Properties predicted by machine learning for real and hypothetical materials (not first-principles results):

SrCaMgSbAs (Cmc21) | ML-r2SCAN+rVV10 | bulk modulus K: 43 GPa
Mg₄In₄Ag₄Te₃Se₉ (#20) | ML-r²SCAN | bulk modulus K: 46 GPa
ZrB₃ (#166) | ML-r²SCAN | bulk modulus K: 219 GPa
CsThS₂F (#11) | ML-r2SCAN+rVV10 | bulk modulus K: 28 GPa